Estimated by a model fitted to DFT

| formula | symmetry | system | functional | remark | result |
|---|---|---|---|---|---|
| monoclinic HfO2 | - | P at a site normally held by Hf with one C atom in place of a host O atom as its nearest neighbour | ML-estimated HSE06 | - | binding energy (positive if they attract) (C_O(-2) + P_Hf(+1) → C_O–P_Hf(-1)) 2.57 eV |
| 4H-SiC | - | substitutional Be on the Si site immediately neighbouring a single Ni interstitial | estimated HSE06 | - | pair binding energy (Be_Si(0) + Ni_i(+1) → Be_Si–Ni_i(+1)) 2.14 eV |
| alpha-Al2O3 | R-3c | Be_Al-F_O complex | estimated HSE06 | shallow levels aren't counted | ε(+2/+1) referenced to the valence band edge 0.39 eV |
| α-GaN | - | extra, interstitial Li atom beside Sb on the Ga site | surrogate HSE06 | - | binding energy (positive if they attract) (Sb_Ga(+2) + Li_i(+1) + 2 e⁻ → Sb_Ga–Li_i(+1)) -0.21 eV |